Machine-learning estimates.

ML-r2SCAN+rVV10 run on monolayer MoSSe (Se side down) on Tl(10-10) finished: unrelaxed work of separation = 0.4 J/m²
ML-r2SCAN+rVV10 run on Sb2Te3 monolayer in contact with Os(10-10) finished: unrelaxed work of separation = 3.4 J/m²
ML-r2SCAN+rVV10 run on ZrSe2 monolayer in contact with PdBi2 finished: unrelaxed work of separation = 0.5 J/m²
ML-r2SCAN+rVV10 run on InSe monolayer in contact with Hf(0001) finished: unrelaxed work of separation = 4.6 J/m²
ML-r2SCAN+rVV10 run on MoTe2 monolayer in contact with Zr(0001) finished: unrelaxed work of separation = 1.7 J/m²
ML-r2SCAN+rVV10 run on WSSe monolayer (Se side down) in contact with HfSiS finished: unrelaxed work of separation = 0.3 J/m²
ML-r2SCAN+rVV10 run on α-In2Se3 monolayer (octahedral In down) in contact with In(001) finished: unrelaxed work of separation = 0.5 J/m²
ML-r2SCAN+rVV10 run on BiOCl monolayer in contact with TiN(110) finished: unrelaxed work of separation = 1.5 J/m²
ML-r2SCAN+rVV10 run on GeS monolayer in contact with Ru(10-11) finished: unrelaxed work of separation = 3.5 J/m²
ML-r2SCAN+rVV10 run on TiS3 monolayer in contact with ZrC(100) finished: unrelaxed work of separation = 0.7 J/m²
ML-r2SCAN+rVV10 run on monolayer SnSe2 on Cr(110) finished: unrelaxed work of separation = 6.4 J/m²
ML-r2SCAN+rVV10 run on monolayer SnS on TiS2 finished: unrelaxed work of separation = 0.4 J/m²